# Predictions of a model fitted to DFT (not simulated directly)

compound	symmetry	case	theory	remark	result
single-layer PdS$_{2}$ on a NbS$_{2}$ electrode	-	-	ML-r²SCAN+rVV10 with HSE06 band edges	this method failed a lab check	φ$_{Bn}$ 1.66 eV
N in Pd at 600 K	-	-	ML-r²SCAN	-	free energy of solute segregation to grain boundaries -0.36 eV
Ge3As2S6	R-3m	S vacancy, in the growth that favours it most	ML-r²SCAN+rVV10 with HSE06 band edges	further charges may be stable	defect formation energy at mid-gap 0.59 eV
Bi$_{2}$ZnTe$_{4}$ (111)	No. 227	-	ML-r²SCAN	-	specific surface energy 0.22 J/m2